Machine-learning estimates, not calculations

At the ML-predicted r2SCAN+rVV10 level, the Mo-terminated Mo3Si (110) (A15 structure)–CoAl (110) interface (remark: this method has passed no lab check, and failed one on pairs that react) shows a work of separation of 4.5 J/m².
At the ML-predicted r2SCAN+rVV10 level, P-6m2 ZrTe(10-10) on P63mc BeO(10-10) (remark: this method failed a lab check: work of separation) shows a work of separation of 0.3 J/m².
According to ML-predicted r2SCAN+rVV10, a LaOBr (001) (P4/nmm)/AgCoO2 (0001) (P63/mmc) stack has a work of separation of 0.5 J/m².
According to ML-predicted r2SCAN+rVV10, Rh(111) on V2C(111) (ζ-Fe2N structure) (remark: this method has passed no lab check, and failed one on pairs that react) has a work of separation of 4.7 J/m².
According to ML-predicted r2SCAN+rVV10, Pm-3m Ba3SnO(100) on I4/mmm Ba2ZnN2(001) (remark: this method failed a lab check: work of separation) has a work of separation of 1 J/m².
According to ML-predicted r2SCAN+rVV10, a BaTiO3 (210) (P4mm)/SnSe (111) (Cmcm) stack has a work of separation of 0.9 J/m².
At the ML-predicted r2SCAN+rVV10 level, a Ti2GaC (0001) (P63/mmc)/SrIn2P2 (0001) (P63/mmc) stack (remark: this method failed a lab check: work of separation) shows a work of separation of 3.1 J/m².
According to ML-predicted r2SCAN+rVV10, R-3m PdCoO2(0001) on Cmcm LaRh(111) has a work of separation of 4.2 J/m².
According to ML-predicted r2SCAN+rVV10, a PbSe (100) (Fm-3m)/KLaTe2 (10-14) (R-3m) stack has a work of separation of 0.5 J/m².
At the ML-predicted r2SCAN+rVV10 level, the Ga2O3 (0001) (corundum structure)–Pt (001) interface (remark: this method failed a lab check: a work of adhesion's change between two substrates) shows a work of separation of 1.3 J/m².
At the ML-predicted r2SCAN+rVV10 level, a LaMg2 (111) (Fd-3m)/Rh (111) (Fm-3m) stack shows a work of separation of 3.9 J/m².
According to ML-predicted r2SCAN+rVV10, an Ag (100) (Fm-3m)/BiInO3 (110) (Pna21) stack (remark: this method failed a lab check: work of separation) has a work of separation of 0.7 J/m².
At the ML-predicted r2SCAN+rVV10 level, a ZrN (100) (Fm-3m)/Sr2Ru3O10 (100) (C2/m) stack shows a work of separation of 3.1 J/m².
At the ML-predicted r2SCAN+rVV10 level, a NiAl (110) (Pm-3m)/SrMoO4 (112) (I41/a) stack (remark: this method failed a lab check: work of separation) shows a work of separation of 0.8 J/m².
At the ML-predicted r2SCAN+rVV10 level, a BaNb4O6 (100) (P4/mmm)/ZnCr2O4 (100) (Fd-3m) stack (remark: this method failed a lab check: work of separation) shows a work of separation of 2.9 J/m².
At the ML-predicted r2SCAN+rVV10 level, a PtCoO2 (01-12) (R-3m)/ZnF2 (100) (P42/mnm) stack (remark: this method failed a lab check: work of separation) shows a work of separation of 0.9 J/m².
According to ML-predicted r2SCAN+rVV10, a NbB2 (11-20) (P6/mmm)/BaPd (010) (Cmcm) stack has a work of separation of 1.7 J/m².
At the ML-predicted r2SCAN+rVV10 level, R-3m B6O(01-12) on Pnma CaTiO3(010) shows a work of separation of 2.7 J/m².
At the ML-predicted r2SCAN+rVV10 level, Fd-3m YIr2(100) on I4/mmm MoSi2(001) shows a work of separation of 4.1 J/m².
At the ML-predicted r2SCAN+rVV10 level, a TiGe2 (001) (Fddd)/BaH2 (100) (Pnma) stack (remark: this method failed a lab check: work of separation) shows a work of separation of 1.5 J/m².
According to ML-predicted r2SCAN+rVV10, Fm-3m Al(110) on P4/mmm Ba2Nb5O9(001) has a work of separation of 1.1 J/m².
According to ML-predicted r2SCAN+rVV10, an Au (111) (Fm-3m)/Cu3Ge (001) (Pmmn) stack has a work of separation of 2.4 J/m².
At the ML-predicted r2SCAN+rVV10 level, a SiTe2 (10-10) (P-3m1)/WSe2 (0001) (P63/mmc) stack (remark: this method failed a lab check: work of separation) shows a work of separation of 0.2 J/m².
At the ML-predicted r2SCAN+rVV10 level, a Rh (100) (Fm-3m)/BeO2H2 (011) (P212121) stack (remark: this method failed a lab check: work of separation) shows a work of separation of 0.7 J/m².
At the ML-predicted r2SCAN+rVV10 level, a TaB (001) (Cmcm)/TaNi3 (010) (Pmmn) stack shows a work of separation of 5.4 J/m².
According to ML-predicted r2SCAN+rVV10, a FePt (001) (P4/mmm)/FeAl3Si2 (100) (Pbcn) stack has a work of separation of 4.3 J/m².
At the ML-predicted r2SCAN+rVV10 level, a Na (100) (Im-3m)/BaNb4O6 (001) (P4/mmm) stack shows a work of separation of 1.4 J/m².
According to ML-predicted r2SCAN+rVV10, a Ca2PI (10-14) (R-3m)/ThOTe (001) (P4/nmm) stack has a work of separation of 0.3 J/m².
According to ML-predicted r2SCAN+rVV10, a Nb (100) (Im-3m)/HfRu (111) (Pm-3m) stack has a work of separation of 4.7 J/m².
At the ML-predicted r2SCAN+rVV10 level, Pm-3m LuMg(110) on Pm-3m TiRe(100) shows a work of separation of 4.5 J/m².
At the ML-predicted r2SCAN+rVV10 level, a MgAl2O4 (100) (Fd-3m)/Ba2CaWO6 (110) (I4/m) stack shows a work of separation of 2.4 J/m².
At the ML-predicted r2SCAN+rVV10 level, a Mo3Ge (111) (Pm-3n)/SnSe2 (0001) (P-3m1) stack (remark: this method failed a lab check: work of separation) shows a work of separation of 3.3 J/m².